Learned estimates of DFT results.

| Crystal | Symmetry | Functional | Absorption threshold for vertical transitions at α = 1 μm⁻¹ [eV] |
|---|---|---|---|
| NpO6Rb2Tl3 | Pccn | ML-r2SCAN shifted to the HSE06 gap | 3.04 |
| Zn3Fe6O4F14 | P-1 | ML-r2SCAN+U shifted to the HSE06 gap | 1.96 |
| C10H24N2OsO6 | C2 | ML-r2SCAN+rVV10 shifted to the HSE06 gap | 3.76 |
| Ca3CeMn3O10Pu | P-1 | ML-r2SCAN shifted to the HSE06 gap | 1.79 |
| Ca2F2HI | P4mm | ML-r2SCAN shifted to the HSE06 gap + spin-orbit coupling | 4.99 |
| Ca9Cd6O20V5 | Cmm2 | ML-r2SCAN+U shifted to the HSE06 gap | 2.06 |
| Br2H4K2Pu | C2/m | ML-r2SCAN+rVV10 shifted to the HSE06 gap | 2.56 |
| C10H9IO | P21 | ML-r2SCAN+rVV10 shifted to the HSE06 gap | 3.94 |